Surrogate-model predictions

## Zr3AlN(021)/InAs(100) stack
ML-r2SCAN+rVV10 results
remark: this method failed a lab check: work of separation
interface separation energy: 2.5 J/m²

## ScPt3(100)/CoSi(100) stack
ML-r2SCAN+rVV10 results
interface separation energy: 3.8 J/m²

## VB(001)/NiGe(011) stack
ML-r2SCAN+rVV10 results
interface separation energy: 3.2 J/m²

## SiO2(001) [I-42d]/AgSbF6(100) stack
ML-r2SCAN+rVV10 results
interface separation energy: 1.2 J/m²

## Fm-3m GdSb(100) on P63/mmc Hf(10-10)
ML-r2SCAN+rVV10 results
interface separation energy: 2.7 J/m²

## interface between Rh(001) and wolframite-type InTaO4(−111)
ML-r2SCAN+rVV10 results
remark: this method failed a lab check: a work of adhesion's change between two substrates
work of interfacial separation per unit area: 1.6 J/m²

## Fd-3m PrPt2(110) on Cmcm Y3Ge4(001)
ML-r2SCAN+rVV10 results
interface separation energy: 3 J/m²

## ThCl4(101)/cubic CdS(110) stack
ML-r2SCAN+rVV10 results
interface separation energy: 0.4 J/m²

## Cu(110)/hexagonal C(0001) stack
ML-r2SCAN+rVV10 results
interface separation energy: 0.5 J/m²

## Pm-3m AuZn(110) on I4/m Ti4O5(100)
ML-r2SCAN+rVV10 results
interface separation energy: 2.1 J/m²

## ZrAl3(001)/Ag(111) stack
ML-r2SCAN+rVV10 results
interface separation energy: 2.4 J/m²

## β-W(110)/FeAs2(010) stack
ML-r2SCAN+rVV10 results
remark: this method failed a lab check: work of separation
interface separation energy: 3.7 J/m²